LiCu2AsS4 in I-42m, at 300 K / ML-r2SCAN / lattice thermal conductivity including grain-boundary scattering (100 nm grains) 2.57 W m-1 K-1
tetragonal Sr2NbSn3Ge2O12 in No. 100 / ML-HSE06 / normal-incidence reflectance below the band gap 0.133